Neural-network predictions for real and hypothetical materials

tetragonal Pd10IrCoMnTi4 [P4/mmm] by ML-r²SCAN -> energy of formation -0.57 eV per atom
AgCa on amorphous HfO2 with 7 O/nm² between them by ML-r²SCAN (remark: a learned potential made the glass; this method failed a lab check) -> effective work function 3.69 eV
tetragonal NaSc3Ge8Rh4S16 [I-4], vacancy-mediated Ge self-diffusion, ion charge: 1, path: the easiest by ML-r²SCAN on a learned potential's paths -> migration barrier 1.01 eV
PdRhIrS4 [Imma] by ML-r²SCAN -> energy of formation -0.50 eV per atom
monoclinic Mo2In6C5 [P2/m], (010) face by ML-r²SCAN -> work function 3.92 eV
tetragonal Ga2ZnSiAs4 [I-4], at 300 K by ML-r²SCAN -> isotopically pure lattice thermal conductivity 25.2 W/(m K)
Fd-3m YRh2(100) on Cmc21 Ca3Ti2O7(100) by ML-r²SCAN+rVV10 with HSE06 band edges (remark: this method failed a lab check) -> electron barrier 0.43 eV
triclinic HfZrO4 (001) [baddeleyite (001)] deposited on Sr2BeBi2 (010) [Ibam] by ML-r²SCAN+rVV10 with HSE06 band edges -> valence offset (film less substrate) -4.90 eV
monoclinic Pd4AuCu2 [C2/c], (13-1) face by ML-r²SCAN+U+rVV10 -> surface energy 1.79 J/m²
amorphous Si59Sr27La14 oxynitride with 21% N by ML-r²SCAN (remark: a learned potential made the glass) -> formation energy -2.75 eV/atom
hexagonal Fe4TmC [P6/mmm] by ML-r²SCAN -> shear modulus 88 GPa
amorphous In51W29Sn20 oxide by ML-r²SCAN (remark: a learned potential made the glass) -> static dielectric constant 15.0
ZrSiS–α-In2Se3 monolayer (octahedral In down) interface by ML-r²SCAN+rVV10 with HSE06 band edges (remark: this method failed a lab check) -> electron barrier -0.18 eV
non-crystalline Sc0.51Ti0.25Si0.24O1.75 by ML-r²SCAN (remark: a learned potential made the glass) -> predicted gap with tail states 3.32 eV
non-crystalline Se0.71Ge0.18Al0.11 by ML-r²SCAN+D3 (remark: a learned potential made the glass) -> predicted gap without tail states 1.71 eV
Pnma SrGd2O4(001) on Pnma BaCl2(001) by ML-r²SCAN+rVV10 with HSE06 band edges (remark: 4f levels left out) -> valence offset (film less substrate) 1.14 eV